Estimates from a network trained on simulations for known or invented materials

[ML-r2SCAN with HSE06 band edges] CeFe4P12 (#204), oxygen replacing phosphorus (O_P) (remark: further charges may be stable): transition level above valence band (+1/0) = 0.47 eV
[ML-r2SCAN] MgPtAu4 (#15): plasma frequency = 5.75 eV
[ML-HSE06] KCrSnSe4 (#6), arsenic replacing chromium (As_Cr) (remark: further charges may be stable): transition level above valence band (+1/0) = 0.55 eV
[ML-r2SCAN+rVV10] Ba3Be2CuGe3 (#10): predicted band gap = 0.00 eV
[ML-r2SCAN] La2Nb3Co3Ni6B5 (Pnma): mean linear thermal expansion at 300 K = 8.7 ppm/K
[ML-r2SCAN+U] Sr2CoInO5 (#36) (remark: without LO-TO splitting): highest zone-center phonon frequency = 659 cm⁻¹
[ML-r2SCAN+U] CdFe2HgF8 (C2/c), neutral Hg vacancy, Hg-rich: formation energy = 0.49 eV
[ML-HSE06] KNaF4 (C2): electronic permittivity = 2.08
[ML-r2SCAN with HSE06 band edges] Cr3Ge on O-terminated diamond(001) (remark: this method failed a lab check): electron barrier = 2.84 eV
[ML-r2SCAN] Pd3Au4In (#166): predicted band gap = 0.00 eV
[ML-r2SCAN] Y3SbO6 (P-1): electronic permittivity by r2SCAN = 4.19
[ML-r2SCAN+rVV10 with HSE06 band edges] KNa3Au2Sb2 (Pm), Tm on Na's site, in the growth that favours it most (remark: further charges may be stable): formation energy with Fermi level in mid gap = 1.08 eV
[ML-r2SCAN+rVV10] a-Si25.3Al8.6La6.9O30.2N29 (remark: a learned potential made the glass): formation energy = -2.20 eV/atom
[ML-r2SCAN] NiPb deposited on a-HfO2 (remark: a learned potential made the glass): unrelaxed work of separation = 0.20 J/m²
[ML-r2SCAN+rVV10] K4BaAt6 (130) surface (#63): ionization potential = 5.29 eV
[ML-HSE06] C-type Ce2O3: electronic permittivity = 4.13